Machine-learning estimates, not calculations

ML-predicted r2SCAN+rVV10 gives P3121 BaZnO2(10-10) on I41/amd YPO4(110) a work per unit area to separate the interface into two free surfaces of 1.09 J/m^2.
ML-predicted r2SCAN+rVV10 gives Pm-3m ZrIr3 (111)/Pmn21 WTe2 (001) a work per unit area to separate the interface into two free surfaces of 1.49 J/m^2.
ML-predicted r2SCAN+rVV10 gives Pd (001) on a CaCO3 (10−14) substrate (remark: this method failed a lab check: a work of adhesion's change between two substrates) a reversible work per unit area to separate the interface into two free surfaces of 0.77 J/m^2.
ML-predicted r2SCAN+rVV10 gives Fe (110) on an YAlO3 (010) substrate (remark: this method failed a lab check: a work of adhesion's change between two substrates) a reversible work per unit area to separate the interface into two free surfaces of 2.34 J/m^2.
ML-predicted r2SCAN+rVV10 gives Fm-3m Co(110) on Pmmn Ag3Sn(100) a work per unit area to separate the interface into two free surfaces of 2.75 J/m^2.
ML-predicted r2SCAN+rVV10 gives Pm-3m PrMg (111)/R-3 La4Ti3O12 (01-12) (remark: this method failed a lab check: work of separation) a work per unit area to separate the interface into two free surfaces of 2.18 J/m^2.
ML-predicted r2SCAN+rVV10 gives Cmcm Pd3S(111) on P21/m HfTe3(001) a work per unit area to separate the interface into two free surfaces of 1.42 J/m^2.
ML-predicted r2SCAN+rVV10 predicts that I-43m Li3NbO4 (100)/Pnma SrZrO3 (010) has a work per unit area to separate the interface into two free surfaces of 1.76 J/m^2.
ML-predicted r2SCAN+rVV10 gives P63/mmc AuSn (10-11)/Pm-3m ZrRu (110) a work per unit area to separate the interface into two free surfaces of 2.85 J/m^2.
ML-predicted r2SCAN+rVV10 gives Pm-3m NbRh3(110) on Fm-3m LiBr(110) (remark: this method failed a lab check: work of separation) a work per unit area to separate the interface into two free surfaces of 1.09 J/m^2.
ML-predicted r2SCAN+rVV10 gives P6/mmm YbSi2 (10-11)/Pm-3m LaZn (100) a work per unit area to separate the interface into two free surfaces of 2.04 J/m^2.
ML-predicted r2SCAN+rVV10 predicts that Fm-3m Pb (100)/Cmc21 Bi2GeO5 (100) (remark: this method failed a lab check: work of separation) has a work per unit area to separate the interface into two free surfaces of 0.46 J/m^2.
ML-predicted r2SCAN+rVV10 gives P4/mbm Nb3B2 (110)/Pm-3m SmRh (111) a work per unit area to separate the interface into two free surfaces of 4.06 J/m^2.
ML-predicted r2SCAN+rVV10 predicts that Ni (111) on a WSi2 (101) substrate (remark: this method has passed no lab check, and failed one on pairs that react) has a reversible work per unit area to separate the interface into two free surfaces of 4.46 J/m^2.
ML-predicted r2SCAN+rVV10 predicts that Pna21 BeSiN2 (100)/P42/nmc HfO2 (101) has a work per unit area to separate the interface into two free surfaces of 2.18 J/m^2.
ML-predicted r2SCAN+rVV10 gives Cmcm SrSn (010)/Pm-3m ThRh3 (110) a work per unit area to separate the interface into two free surfaces of 2.42 J/m^2.
ML-predicted r2SCAN+rVV10 predicts that I41md TaAs (001)/Pm-3m HfRu (110) has a work per unit area to separate the interface into two free surfaces of 4.14 J/m^2.
ML-predicted r2SCAN+rVV10 predicts that Fm-3m Pd (111)/Pmn21 TaIrTe4 (001) has a work per unit area to separate the interface into two free surfaces of 1.77 J/m^2.
ML-predicted r2SCAN+rVV10 gives R-3 Mo3Te4 (10-11)/Pnma IrSi (011) a work per unit area to separate the interface into two free surfaces of 1.05 J/m^2.
ML-predicted r2SCAN+rVV10 predicts that Cmcm ZrSi(001) on I4/mcm Mo2B(101) has a work per unit area to separate the interface into two free surfaces of 4.5 J/m^2.
ML-predicted r2SCAN+rVV10 predicts that Pm-3m YB6 (111)/P21/c MoO2 (10-1) has a work per unit area to separate the interface into two free surfaces of 2.23 J/m^2.
ML-predicted r2SCAN+rVV10 gives P2/c InNbO4(010) on Pmmn CrSBr(001) a work per unit area to separate the interface into two free surfaces of 0.28 J/m^2.
ML-predicted r2SCAN+rVV10 gives Fm-3m PbSe (100)/Fm-3m KBr (100) a work per unit area to separate the interface into two free surfaces of 0.23 J/m^2.
ML-predicted r2SCAN+rVV10 gives P63/mmc Co (10-11)/Fm-3m Al (110) a work per unit area to separate the interface into two free surfaces of 3.52 J/m^2.
ML-predicted r2SCAN+rVV10 predicts that P6422 TaSi2 (0001)/Fm-3m ErAs (100) has a work per unit area to separate the interface into two free surfaces of 2.06 J/m^2.
ML-predicted r2SCAN+rVV10 gives I4/mmm SrGa4 (103)/P4/mbm Mo3B2 (100) a work per unit area to separate the interface into two free surfaces of 2.78 J/m^2.
ML-predicted r2SCAN+rVV10 predicts that Ta (110) on a LiCl (001) substrate (remark: this method failed a lab check: a work of adhesion's change between two substrates) has a reversible work per unit area to separate the interface into two free surfaces of 0.35 J/m^2.
ML-predicted r2SCAN+rVV10 gives Pm-3m LaPd3(111) on P63/mmc Zn(0001) a work per unit area to separate the interface into two free surfaces of 2.09 J/m^2.
ML-predicted r2SCAN+rVV10 predicts that P63mc ZnO(0001)A on Fm-3m ZrO2(111) has a work per unit area to separate the interface into two free surfaces of 1.77 J/m^2.
ML-predicted r2SCAN+rVV10 predicts that C2/m TaSb2(20-1) on Pm-3m LuPd(100) has a work per unit area to separate the interface into two free surfaces of 2.64 J/m^2.
ML-predicted r2SCAN+rVV10 predicts that Fm-3m Pt (100)/P63mc KSnAs (10-10) (remark: this method failed a lab check: work of separation) has a work per unit area to separate the interface into two free surfaces of 2.34 J/m^2.
ML-predicted r2SCAN+rVV10 gives Fm-3m Th (100)/I4/mcm Cr5B3 (001) a work per unit area to separate the interface into two free surfaces of 3.64 J/m^2.